Source of all values: a machine-learned model estimating the named method's output, not calculations or measurements. Some random noise has been added.

The surrogate HSE06 data give the association energy (energy released on pairing, with all species neutral) for Zn occupying one Si site in the first coordination shell of Y at a site normally held by Si in SiGe, ordered as zinc blende (the real alloy is random) as 0.3 eV.
The short answer is that the surrogate HSE06 neutral-pair binding energy (positive when the pair is more stable than its separate neutral parts) for a pair of adjacent defects in SiGe (F-43m) comprising the Ga-on-Ge substitution and B substituting for Si is 0.3 eV.
What does surrogate HSE06 give for the interstitial binding energy (relative to the existing neutral cluster and a distant neutral interstitial, positive if bound) of a dopant-vacancy complex of composition Al3V in Si after capturing interstitial Cu? 1.7 eV.
Surrogate HSE06 predicts the interstitial binding energy (relative to the existing neutral cluster and a distant neutral interstitial, positive if bound) for the complex formed when H at an interstitial site joins the vacancy-centred P4V cluster in Si to be 1.99 eV.
In the case of a single Ge vacancy next to an extra Zn atom between lattice sites in SiGe, ordered as zinc blende (the real alloy is random) (remark: all defects neutral), the pairwise binding energy from surrogate HSE06 is 4.3 eV.
When a dopant-vacancy complex of composition Zn2N2V in germanium (remark: all defects neutral) is treated with surrogate HSE06, the cumulative binding energy is 5.04 eV.
Within surrogate HSE06, the interstitial trapping energy for the defect in germanium made by adding a single Mn interstitial to a dopant-vacancy complex of composition ZnV (remark: all defects neutral) comes to about 2.8 eV.
Result for a vacancy whose nearest neighbours include two Be and two Se in silicon, surrogate HSE06 level, total complex binding energy (summed formation energies of the neutral constituents minus that of the neutral cluster): 8.63 eV.
As for a complex of substitutional Co and Sc on a host lattice site at nearest-neighbour separation in Si (remark: all defects neutral), the pair binding energy with surrogate HSE06 comes out at about 1.87 eV.
As for the Cl_i defect trapped at a vacant Ge site in Ge (Fd-3m), the defect binding energy (pair and separate parts all uncharged, positive means bound) with surrogate HSE06 comes out at about 2.8 eV.
Modelling a single Nb atom replacing Si paired with one Au atom in place of a host Ge atom at nearest-neighbour distance in SiGe, ordered as zinc blende (the real alloy is random) with surrogate HSE06, one finds that the binding energy (neutral pair relative to its separate neutral parts, positive if bound) is 1.2 eV.
The value we adopt for the surrogate HSE06 interstitial detachment energy (cost of moving the added interstitial far from the cluster, all species neutral) of the Cr_i defect held at a vacant site bordered by two Al in substitutional positions in silicon is 2.4 eV.
When an interstitial N atom held at a vacancy decorated with three N on adjacent substitutional sites in Ge (remark: all defects neutral) is treated with surrogate HSE06, the binding energy of the added interstitial is 1.97 eV.
Note on vanadium at a site normally held by Ge as a nearest neighbour of Mg on a host lattice site in Ge: binding energy (separated minus paired, all defects neutral) with surrogate HSE06 is 1.3 eV.
The surrogate HSE06 result for the trapping energy (energy released when the neutral cluster binds one more neutral interstitial) of interstitial Sc added to the N3V cluster in Si is 3.1 eV.
The entry for the vacancy-centred PTeV cluster in Ge records the surrogate HSE06 cluster binding energy (isolated neutral vacancy and dopants minus the neutral cluster) as 3.9 eV.
Question: For the Te-on-Si substitution with the Ge-on-Si substitution as its nearest neighbour in Si (remark: all defects neutral), what is the binding energy in surrogate HSE06? Answer: 0.3 eV.
Surrogate HSE06 | the nearest-neighbour configuration of Br at a site normally held by Si and the vanadium-on-Si substitution in SiGe, ordered as zinc blende (the real alloy is random) | neutral-pair binding energy | about 1.4 eV
